Formula, Symmetry, Method, Remark, Result
Zn3V on top of SiO2, -, ML-r2SCAN, a learned potential made the glass, rigid work of separation 0.2 J/m²
GaLi8O6, "R-3, rhombohedral", ML-r2SCAN, -, predicted bandgap energy 0.0 eV